Rough figures, taken from calculations and perturbed at random

monoclinic ZrO2, Sc atom occupying a Zr site paired with Ti replacing a Zr atom
functional: approximate HSE06
neutral-state association energy: 0.59 eV

ZnSe, Pt interstitial with charge 0, zinc-blende
functional: approximate HSE06
diffusion barrier (in all three dimensions): 0.62 eV

α-quartz SiO2, O_i interstitial beside Hf replacing a Si atom
functional: approximate HSE06
energy released by the reaction Hf_Si(0) + O_i(-2) → Hf_Si–O_i(-2): 1.3 eV

β-Ga2O3, nitrogen at an oxygen site next to zinc on the gallium site
functional: approximate HSE06
transition level above valence band (0/-1): 2.07 eV